Please note that all values here are machine-learned estimates of the indicated method's results, not actual calculations or measurements. Some random noise has been added.

For the Os(0001)/C54-type TiSi2(010) interface with 11.1 atoms of N per square nanometre (remark: not checked against measurements), the film-substrate work of separation (including relaxation, with the impurity remaining on the surface where it is more stable) at the ML-predicted r2SCAN level of theory is 1.85 J/m².
Q: What is the ML-predicted r2SCAN+rVV10 relaxed film-substrate work of separation for Sc(0001) bonded to MgAl2O4(001) (spinel structure) with 1.40 ML of Mg in between (remark: this method failed a lab check: a work of adhesion's change between two substrates)? A: about 0.29 J/m2.
For Sb(0001)/β-gallia-type Al2O3(100) with F at a coverage of 1.50 ML between film and substrate (remark: not checked against measurements), the ML-predicted r2SCAN work of separation (relaxed, with the impurity staying on whichever surface gives the lower energy) is 0.5 J/m2.
As for Zn(0001) on MoSi2(110) (molybdenum disilicide structure) with H at 0.77 monolayer coverage where the two meet (remark: not checked against measurements), the relaxed work of separation with ML-predicted r2SCAN comes out at about 0.4 J/m2.
Question: For Pt(001)/Li2O(110) (antifluorite structure) with O at 0.25 monolayer coverage between film and substrate (remark: this method failed a lab check: a work of adhesion's change between two substrates), what is the impurity-modified work of separation in ML-predicted r2SCAN+rVV10? Answer: 1.6 J/m2.
Using ML-predicted r2SCAN, we find that the work of separation after relaxation for Pt(111) on wolframite-type InTaO4(-111) with B at an areal density of 8.4 nm^-2 between them (remark: not checked against measurements) is 1.4 J/m².
Estimated interfacial work of separation for Pt(111) bonded to MgO(110) (rock salt structure) with B at a coverage of 0.38 ML in between (remark: not checked against measurements) (ML-predicted r2SCAN): about 3.0 J/m2.
System: an interface holding Cl at 2.14 monolayer coverage between Sb(0001) and S-ended 211 MAX-type Ti2SC(0001) (remark: not checked against measurements); functional: ML-predicted r2SCAN; work of separation (relaxed, with the impurity staying on whichever surface gives the lower energy): 0.07 J/m2.
Modelling Ti-ended 211 MAX-type Ti2AlN(0001) coated with K(110), with 2.6e14 Cr atoms per square centimetre at the boundary (remark: this method has passed no lab check, and failed one on pairs that react) with ML-predicted r2SCAN+rVV10, one finds that the work of separation (relaxed separated slabs minus the joined interface, per unit area, with the impurity on its preferred side) is 0.9 J/m2.
For an interface holding B at 6.6 atoms per nm² between Zn(0001) and V-ended V3Si(111) (A15 structure) (remark: not checked against measurements), ML-predicted r2SCAN gives the work of adhesion (energy per area to part the interface into relaxed surfaces, leaving the impurity where the energy is lower) as 2.7 J/m2.
The ML-predicted r2SCAN+rVV10 work of separation for a layer of Ir(111) on a substrate of ZnGa2O4(001) (spinel structure) with Si impurities at 1.1e15 cm⁻² sandwiched between them (remark: this method failed a lab check: a work of adhesion's change between two substrates) is about 1.2 J/m².
